| Compound | Functional | Remark | Valence band offset ΔEv (positive if lower in the second layer) [eV] |
|---|---|---|---|
| La0.5Y0.5GaO3/KTaO3 on Ca0.5Pb0.5Zr0.5Hf0.5O3(001) | an ML model of a dielectric-dependent hybrid with spin–orbit coupling | this method failed a lab check | -0.06 |
| junction between SrHf₀.₅Sn₀.₅O₃ and KTaO₃, strained to AgNbO₃ (001) | an ML model of a dielectric-dependent hybrid with spin–orbit coupling | this method failed a lab check | -0.33 |
| junction between BaZr₀.₇₅Sn₀.₂₅O₃ and K₀.₅Na₀.₅TaO₃, strained to Sr₀.₅Pb₀.₅SnO₃ (001) | an ML model of a dielectric-dependent hybrid with spin–orbit coupling | this method failed a lab check | -0.43 |
| junction between BiInO₃ and LaGaO₃, strained to SrTiO₃ (001) | an ML model of a dielectric-dependent hybrid with spin–orbit coupling | this method failed a lab check | 1.01 |